Surrogate-model predictions for materials that may not exist (not calculations).

Within ML-r²SCAN, triclinic Sr2YFe2AlO7 in P1 is found to have an electronic contribution to the dielectric constant of 4.25.
monoclinic Al2H15C14N5O4 in P21/c was studied in ML-r²SCAN+rVV10, where its E_f equals -0.44 eV atom⁻¹.
triclinic Dy3CuGeSe7 in P-1 was studied in an ML model of a calculation of effective masses (r²SCAN on HSE06's structure, without spin-orbit coupling), where its mean hole effective mass mh* equals 1.01 m₀.
the orthorhombic In2Ga3P3S3(1 0 0) surface in Pmm2 was studied in ML-r²SCAN, where its specific surface energy equals 0.65 J/m².